Rough figures, taken from calculations and perturbed at random

| Crystal | Space group | System | Theory | Remark | Result |
|---|---|---|---|---|---|
| 4H-CSi | - | complex of a silicon-on-carbon antisite defect and a carbon monovacancy | approximate HSE | Si_C–v_C(-2) can rearrange into a lower defect; Si_C–v_C can rearrange into a lower defect | binding energy of the complex (energy released on pairing) for Si_C⁰ + V_C⁻² → (Si_C–V_C)⁻² 1.31 eV |
| HfO2 | Pca21 | La on Hf's site next to Ta on Hf's site | approximate HSE | the host may rearrange around La_Hf–Ta_Hf(+2); the host may rearrange around La_Hf(+2) | binding energy of the complex (energy released on pairing) for Fermi level at the host's own trapped hole's level 0.09 eV |
| Si | - | complex of a substitutional bismuth atom and a substitutional bismuth atom | approximate HSE | - | binding energy of the complex (energy released on pairing) for neutral pair from neutral constituents 0.36 eV |
| α-Al2O3 | R-3c | Cl on O's site next to F on O's site | approximate HSE | - | binding energy of the complex (energy released on pairing) for Cl_O⁺¹ + F_O⁻¹ → (Cl_O–F_O)⁰ 1.56 eV |